Estimates, from a fitted model

# ML-estimated fundamental gap [electronvolts]; ML-estimated formation energy [eV/atom]; ML-estimated high-frequency permittivity; ML-estimated bulk modulus [GPa]
CaBiO2F | 3.5 -2.55 3.85 56
Ba$_{3}$O$_{4}$F$_{2}$ | 4.0 -2.87 2.90 67
Na4Mg(GeS3)2 | 3.1 -1.16 4.23 34
Zr3Pd3Bi4 (I-43d) | 0.18 -0.63 30.8 110
Cu1.92Zn0.98Ge0.045P0.135Si0.85Se4 (Pc) | 2.0 -0.49 7.4 73
Ba$_{5}$Ta$_{0.2}$Nb$_{3.8}$O$_{15}$ | 3.8 -3.22 4.49 120
Cs$_{3}$Sb$_{0.58}$In$_{1.42}$Cl$_{9}$ | 3.5 -1.74 3.02 14
Yb$_{0.8}$Tb$_{0.2}$PO$_{4}$ | 4.3 -3.28 3.02 140
Gd$_{2}$SiAg$_{2}$S$_{6}$ | 2.6 -1.36 6.8 65
La4Ag2S7 | 2.4 -1.95 7.0 67
Ta$_{2}$Ge$_{3}$Tl$_{4}$S$_{14}$Se$_{3}$ | 1.8 -0.55 6.3 23
K2GeO3 (Cmc21) | 4.9 -2.08 2.57 47
As$_{2.17}$O$_{4.83}$S$_{10}$ | 2.7 -0.45 4.31 11
SrIn$_{2}$Se$_{4}$ | 2.4 -1.14 6.0 33
CsSr$_{0.8}$Ba$_{1.2}$Nb$_{3}$O$_{10}$ | 3.3 -3.04 4.34 90
CuAl0.23Ga0.77Te2 | 1.4 -0.38 9.2 52